Machine-learning estimates (not first-principles results):

Q: What does ML-r²SCAN give for hexagonal Se₃O₅ [P6₃/mmc]?
A: The ΔH_f is -0.47 eV/atom.